Machine-learning estimates, not calculations

| formula | space group | case | theory | remark | result |
|---|---|---|---|---|---|
| α-Al2O3 | - | single Ga atom replacing Al with the Fe-on-Al substitution as its nearest neighbour | ML-HSE06 | shallow levels aren't counted | 0/-1 transition level relative to the CBM (downward) 3.87 eV |
| α-quartz SiO2 | - | nearest-neighbor pair of an extra, interstitial Fe atom and a F atom occupying an O site | estimated HSE06 | - | binding energy (positive if they attract) (F_O(+1) + Fe_i(+1) → F_O–Fe_i(+2)) -1.11 eV |
| 4H-SiC | - | K atom at an interstitial site beside S in place of one C atom | ML-estimated HSE06 | shallow levels aren't counted | energy of the +2/+1 transition above the valence band top 2.06 eV |
| monoclinic HfO2 | P2_1/c, monoclinic | complex formed by substitutional carbon on the hafnium site and vanadium at an interstitial site | estimated hybrid DFT (HSE06) | - | complex binding energy (Fermi level at the host's own trapped hole's level, positive = bound) 0.87 eV |
| LaAlO3 | R-3c | interstitial Re atoms [+3], rhombohedral | ML-r2SCAN | - | rate-limiting migration barrier 2.24 eV |
| zinc-blende ZnS | - | Sb_i with charge +1 | ML-estimated r2SCAN | - | long-range migration barrier 0.71 eV |
| HfZrO4 | Pc | N substituting for O next to P on the Zr site, an ordered alloy | ML-HSE06 | - | neutral binding energy 3.81 eV |
| fluorite CeO2 | - | As in place of one O atom next to the O vacancy | surrogate HSE06 | - | energy released by the reaction As_O(-1) + v_O(+2) → As_O–v_O(+1) 1.29 eV |
| Si2N2O | Cmc21 | gallium on the oxygen site paired with a potassium interstitial | estimated HSE06 | shallow levels aren't counted | transition level for 0/-1 relative to the VBM 4.3 eV |
| zinc-blende BAs | - | vacant B site immediately neighbouring a single Y atom replacing B | ML-HSE06 | - | binding energy of the pair in charge state 0 1.05 eV |
| β-Ga2O3 | - | nearest-neighbor pair of substitutional Sn on the Ga sublattice and Nb at a Ga site | estimated HSE06 | - | binding energy (positive if they attract) (Nb_Ga(+1) + Sn_Ga(+1) → Nb_Ga–Sn_Ga(+2)) -0.35 eV |
| wurtzite BeO | - | nearest-neighbour pair of one H atom in an interstitial position and an interstitial Cl atom | ML-estimated HSE06 | shallow levels aren't counted | ε(-2/-4) measured down from the conduction band edge 0.12 eV |
| MgO | Fm-3m | substitutional Mg on the O site adjacent to Re occupying one Mg site | ML-estimated HSE06 | - | binding energy, neutral complex from neutral partners 3.42 eV |
| monoclinic ZrO2 | - | Mg on the Zr site paired with an extra, interstitial Ni atom | estimated HSE06 | - | reaction energy gain for Mg_Zr(0) + Ni_i(+2) → Mg_Zr–Ni_i(+2) 0.98 eV |
| In2O3 | - | Te(O) diffusing via V(O) [+2], bixbyite | ML-estimated HSE06 | - | diffusion barrier 2.64 eV |
| diamond cubic Si | Fd-3m | F on Si's site next to N on Si's site | surrogate HSE06 | shallow levels aren't counted | charge transition level (+1/0) below the conduction band minimum 0.36 eV |
| rutile (TiO2) | - | Fe atom occupying a Ti site next to a Cl_i interstitial | estimated HSE06 | - | binding energy (attraction positive) for Fe_Ti(+1) + Cl_i(+1) + h⁺ → Fe_Ti–Cl_i(+3) 0.17 eV |
| bulk 2H-WSe2 | - | nearest-neighbour configuration of interstitial Cl and a single Si atom replacing W | ML-estimated HSE06 | - | binding energy of the 0 complex 1.1 eV |
| zinc-blende GaP | - | diffusing Co interstitials carrying total charge +1 | ML-HSE06 | - | diffusion barrier 0.73 eV |
| CdTe | - | F interstitial with charge +1, zinc-blende | estimated r2SCAN | - | kinetic barrier to long-range diffusion 0.74 eV |
| zinc-blende SiGe | - | N on Ge's site next to O on Ge's site, an ordered alloy | ML-predicted HSE06 | - | charge-neutral pair binding energy 1.09 eV |
| wurtzite AlN | P63mc | B substituting for Al directly beside an extra Be atom between lattice sites | ML-estimated HSE06 | shallow levels aren't counted | +2/0 charge-state transition energy above the VBM 3.8 eV |
| zinc-blende GaAs | - | single K atom replacing Ga in the first coordination shell of one Br atom in place of a host As atom | estimated HSE06 | - | complex binding energy, Br_As(+2) + K_Ga(-1) → Br_As–K_Ga(+1) 1.4 eV |
| InGaZnO4 | P2/m | complex of Ca on the In site and a Fe_Ga substitution, an ordered alloy | ML-HSE06 | - | binding energy in the neutral charge state 0.37 eV |
| zircon (ZrSiO4) | - | Ga atom occupying a Si site next to Ti at a Si site | ML-HSE06 | shallow levels aren't counted | +1/0 charge-state transition energy above the VBM 0.3 eV |
| C-type Y2O3 | - | F_O-Na_i complex | estimated HSE06 | - | binding energy (positive if they attract) (F_O(+1) + Na_i(+1) → F_O–Na_i(+2)) -0.27 eV |
| Sc2O3 | Ia-3 | Fe in interstitial configuration, q = 0, bixbyite | ML-estimated HSE06 | - | kinetic barrier to long-range diffusion 0.86 eV |
| zinc-blende ZnSe | - | Re occupying one Zn site paired with Zr at a site normally held by Zn at nearest-neighbour distance | surrogate HSE06 | - | binding energy evaluated at the conduction band's bottom 0.04 eV |
| wurtzite ZnO | - | substitutional Cd on the Zn site directly beside Mg substituting for Zn | ML-predicted HSE06 | - | binding energy when E_F lies at mid-gap 0.02 eV |
| zinc-blende InP | - | complex of a Lu_In substitution and a P_In substitution | estimated HSE06 | shallow levels aren't counted | +1/0 charge-state transition energy above the VBM 1.01 eV |
| molybdenite (MoS2) | P63/mmc | K on Mo's site next to interstitial H | estimated HSE06 | shallow levels aren't counted | ε(0/-1) referenced to the valence band edge 0.45 eV |
| Cu2O | - | N interstitial carrying total charge -3, cuprite | surrogate HSE06 | - | migration enthalpy 1.07 eV |